Surrogate-model predictions

Formula & Functional & Remark & Result \\
\hline
SnF3(100)/BiOI(001) junction & ML-estimated r2SCAN+rVV10 & - & ideal work of separation (W_sep) 0.18 J/m^2 \\
Pm-3m ThTe(100) on P63mc MgTe(11-20) & ML-estimated r2SCAN+rVV10 & this method failed a lab check: work of separation & ideal work of separation (W_sep) 1.72 J/m^2 \\
delafossite-structured PtCoO2(11−20)–Pb(001) interface & ML-estimated r2SCAN+rVV10 & this method has passed no lab check, and failed one on pairs that react & separation work 1.65 J/m^2 \\
CuS2(110)/ThRh3(110) junction & ML-estimated r2SCAN+rVV10 & - & ideal work of separation (W_sep) 3.26 J/m^2 \\
Im-3m Na(100) on Im-3m Nb(111) & ML-estimated r2SCAN+rVV10 & - & ideal work of separation (W_sep) 1.26 J/m^2 \\
P4/mmm PdHg(101) on P63/mmc Sr(0001) & ML-estimated r2SCAN+rVV10 & - & ideal work of separation (W_sep) 1.9 J/m^2 \\
Pb(100)/Pt2Si(101) junction & ML-estimated r2SCAN+rVV10 & - & ideal work of separation (W_sep) 1.86 J/m^2 \\
NbIr(100)/Ag(111) junction & ML-estimated r2SCAN+rVV10 & - & ideal work of separation (W_sep) 2.91 J/m^2 \\
Pnma IrGe(001) on Fm-3m YPo(100) & ML-estimated r2SCAN+rVV10 & - & ideal work of separation (W_sep) 2.16 J/m^2 \\
WB(112)/ZrGe2(010) junction & ML-estimated r2SCAN+rVV10 & - & ideal work of separation (W_sep) 3.3 J/m^2 \\
I41/amd BaCu2O2(001) on P4/nmm ThOTe(001) & ML-estimated r2SCAN+rVV10 & - & ideal work of separation (W_sep) 0.67 J/m^2 \\
Sn(101)/ThO2(111) junction & ML-estimated r2SCAN+rVV10 & this method failed a lab check: work of separation & ideal work of separation (W_sep) 0.51 J/m^2 \\